Surrogate-model predictions

Calculations on a Fe interstitial defect adjacent to a substitutional Mn impurity at the Zr site in monoclinic ZrO2 with surrogate hybrid DFT (HSE06) yield a binding energy (positive if they attract) (Mn_Zr(+2) + Fe_i(+3) → Mn_Zr–Fe_i(+5)) of -0.67 eV.
With ML-hybrid DFT (HSE06), we obtain for a substitutional Zr impurity at the Hf site adjacent to a substitutional Cd impurity at the Hf site in monoclinic HfO2 a binding energy (positive if they attract) (Cd_Hf(0) + Zr_Hf(0) → Cd_Hf–Zr_Hf(0)) of 0.07 eV.
Calculations on Sn on Ga's site next to interstitial Li in InGaZnO4 [P2/m] (an ordered alloy) with ML-predicted hybrid DFT (HSE06) yield a binding energy (positive if they attract) (Sn_Ga(+1) + Li_i(+1) → Sn_Ga–Li_i(+2)) of -0.34 eV.
With surrogate hybrid DFT (HSE06), we obtain for a Cr interstitial defect adjacent to a substitutional Ti impurity at the Ga site in beta-Ga2O3 a binding energy (positive if they attract) (Fermi level at the conduction band's bottom) of 0.12 eV.
With surrogate hybrid DFT (HSE06), we obtain for an O interstitial defect adjacent to a substitutional Fe impurity at the Si site in zinc blende SiC a binding energy (positive if they attract) (Fe_Si(+1) + O_i(0) → Fe_Si–O_i(+1)) of 0.62 eV.
With ML-predicted hybrid DFT (HSE06), we obtain for a substitutional Sn impurity at the Ge site adjacent to a substitutional Bi impurity at the Ge site in zinc blende SiGe (long-range-ordered alloy) a binding energy (positive if they attract) (Bi_Ge(+1) + Sn_Ge(0) → Bi_Ge–Sn_Ge(+1)) of -0.03 eV.